Values estimated by a neural network for known or invented materials (not first-principles results)

MgSr(CH2)Cl2 (space group Cm) | ML-r²SCAN shifted to the HSE06 gap | static electronic birefringence: 0.049
SrErScTe4 (space group I4/m) | ML-r²SCAN+rVV10 shifted to the HSE06 gap | static electronic birefringence: 0.148
triclinic O₃₂H₃₆FeN₄ (space group P1̄) | ML-r²SCAN+rVV10 shifted to the HSE06 gap | static electronic birefringence: 0.144
tetragonal In₂HfF₆ (space group P4₁2₁2) | ML-r²SCAN+rVV10 shifted to the HSE06 gap | static electronic birefringence: 0.028